Crystal  Space group  System  Functional  ΔH_sol (elemental solute reference) [eV]
Co  Fm-3m  dilute As solute  ML-r2SCAN  0.03
La  No. 194  isolated Bi impurity  ML-r2SCAN  -2.14